TaAs (001) on an In (101) substrate; ML-r²SCAN+rVV10 (remark: this method failed a lab check); work of separation: 2.97 J/m²
orthorhombic SrRu₂RhB₂ (Cmmm, #65); ML-r2SCAN; bulk modulus: 183 GPa
film of Ir (001) on BaO-terminated BaSnO₃ (001); ML-r²SCAN+rVV10 with HSE06 band edges; electron barrier: -0.04 eV
tetragonal SiIr₂O₆ (P4₂/mnm, #136); ML-r2SCAN; formation energy: -1.52 eV per atom
C17H19ClN2O (P-1), (010) surface, from the bulk band edges; ML-r2SCAN; ionization potential: 5.33 eV
junction between β-Al₀.₇₅In₀.₅Ga₀.₇₅O₃ and β-Al₁.₅In₀.₅O₃, coherently strained to (001)-oriented β-Al₁.₂₅In₀.₅Ga₀.₂₅O₃; an ML model of a dielectric-dependent hybrid + SOC (remark: this method failed a lab check); hole barrier from the first layer into the second: 0.36 eV
melt-quenched amorphous Ge–Si–Se–S (5 at.% Ge, 9 at.% Si, 16 at.% Se and 70 at.% S); an ML model of a learned potential; density: 2.28 g/cm³
monolayer α-In2Se3 (octahedral In down) on Ni(100); ML-r²SCAN+rVV10 with HSE06 band edges (remark: this method failed a lab check); electron barrier: 0.02 eV
Pd (Fm-3m), dilute W solute; ML-r2SCAN; heat of solution from its element: -0.84 eV
ZrTi2Fe9 (R-3m), neutral Zr vacancy, Zr-rich; ML-r2SCAN; formation energy: 4.17 eV
a-Cu–Ta (78 at.% Cu and 22 at.% Ta); ML-r2SCAN (remark: a learned potential made the glass); density: 11.26 g/cm³
monoclinic Cs₃RbSb₂O₅ (Cm, #8); ML-HSE06; estimated band gap: 3.90 eV
tetragonal W₁₁Pd₄ (P4₂/mnm, #136); ML-r2SCAN; shear modulus: 123 GPa
monoclinic Na₃TiPd₂C₈ (Pm, #6); ML-HSE06; estimated band gap: 0.00 eV
KSmS₂ (10-14)/RbYS₂ (10-14) heterostructure; ML-r²SCAN+rVV10 with HSE06 band edges (remark: 4f levels left out); valence offset (film less substrate): -0.02 eV
cubic SmCd (110) (Pm-3m, #221); ML-r2SCAN; work function: 3.48 eV